Properties predicted by machine learning for real and hypothetical materials (not simulated directly)

[ML-r²SCAN and r²SCAN+rVV10] Al₂CdSiN₄ (Pmm2, #25): electronic permittivity = 4.7